Zn3Pt4Ba2Ge in P-4m2 / ML-r2SCAN / speed of sound (longitudinal) 3.29 km s⁻¹
Hf4CuSn in P4/mmm / ML-r2SCAN / speed of sound (longitudinal) 3.96 km s⁻¹
AlZrN in Pmm2 / ML-r2SCAN / speed of sound (longitudinal) 7.37 km s⁻¹
Sn2InLa in P4/mmm / ML-r2SCAN / speed of sound (longitudinal) 3.58 km s⁻¹